{"formula": "(001)-oriented Zn10Sn3Ge2Mo5 surface", "sg": "P4/nmm, no. 129", "xc": "ML-r2SCAN", "work function [eV]": 4.6}
{"formula": "In0.4375Al0.5625As/In0.3125Al0.6875As0.9375P0.0625 on In0.625Ga0.375P(001)", "xc": "ML-HSE06 + SOC", "remark": "this method failed a lab check", "electron barrier from the first layer into the second [eV]": 0.1}
{"formula": "crystalline Mo3Ta on a-HfO2", "xc": "ML-r2SCAN", "remark": "a learned potential made the glass", "unrelaxed work of separation [J/m²]": 2.8}
{"formula": "In (101) on Y2Si2O7 (110)", "xc": "ML-r2SCAN+rVV10 with HSE06 band edges", "electron barrier [eV]": 2.2}
{"formula": "amorphous Ge52Sb9Si14S25", "xc": "ML-r2SCAN+rVV10", "remark": "a learned potential made the glass", "density [g/cm³]": 4.2}
{"formula": "glassy B13.3Si12.5Al9Na4.3O60.8", "xc": "ML-r2SCAN+rVV10", "remark": "a learned potential made the glass", "Young's modulus [GPa]": 52}
{"formula": "Ca10Ni3O16", "sg": "C2/m, no. 12", "xc": "ML-r2SCAN+U", "bulk modulus [GPa]": 123}
{"formula": "Mo7ReS16", "sg": "Amm2, no. 38", "xc": "ML-r2SCAN+D4", "shear modulus [GPa]": 36}
{"formula": "Cr (110) on MgGa2O4 (001)", "xc": "ML-r2SCAN+rVV10 with HSE06 band edges", "electron barrier [eV]": 1.0}
{"formula": "Ni(111) on VB(101) (CrB structure)", "xc": "ML-r2SCAN+rVV10", "remark": "this method failed a lab check", "work of separation [J/m²]": 4.6}
{"formula": "RbMg4Sb2As", "sg": "P4/mmm, no. 123", "xc": "ML-r2SCAN+rVV10", "hole mass [m_e]": 0.7}
{"formula": "amorphous Ge58Se10In21Te11", "xc": "ML-r2SCAN+rVV10", "remark": "a learned potential made the glass", "Young's modulus [GPa]": 54}
{"formula": "Os4Ni15Ge", "sg": "P4/mmm, no. 123", "xc": "ML-r2SCAN", "formation energy [eV/atom]": 0.1}
{"formula": "Ca5As4", "sg": "Cmce", "case": "(001) surface, from the bulk band edges", "xc": "ML-r2SCAN+rVV10", "ionization energy [eV]": 2.5}
{"formula": "PdSe2", "sg": "Pbca, no. 61", "xc": "ML-r2SCAN", "bulk modulus [GPa]": 36}
{"formula": "MgGaVO4", "sg": "Imma, no. 74", "xc": "ML-r2SCAN+U", "mean electron effective mass [m_e]": 6}
{"formula": "La2AuNiSe5", "sg": "P1, no. 1", "xc": "ML-r2SCAN+rVV10", "formation energy [eV/atom]": -1.3}
{"formula": "CoC2", "sg": "P21/m, no. 11", "xc": "ML-r2SCAN", "bulk modulus [GPa]": 258}
{"formula": "(001)-oriented K5InSe4 surface", "sg": "Pbca, no. 61", "xc": "ML-r2SCAN+rVV10", "ionization energy [eV]": 3.6}
{"formula": "(001)-oriented Ca3La9In3Pt2 surface", "sg": "Pm, no. 6", "xc": "ML-r2SCAN", "work function [eV]": 2.7}
{"formula": "CsNaSe", "sg": "P4/nmm", "xc": "ML-GW (G₀W₀@r2SCAN)", "estimated band gap [eV]": 4.1}
{"formula": "FrY(SeO4)2", "sg": "P-3, no. 147", "xc": "ML-r2SCAN and HSE06", "electronic permittivity": 2.5}
{"formula": "Mg16ZrTi7O32", "sg": "C2, no. 5", "case": "migration of the Ti vacancy, ion charge: 1, path: the easiest", "xc": "ML-HSE06 on a learned potential's paths", "migration barrier [eV]": 2.2}
{"formula": "LaScSi", "sg": "Imma", "xc": "ML-r2SCAN", "shear modulus [GPa]": 39}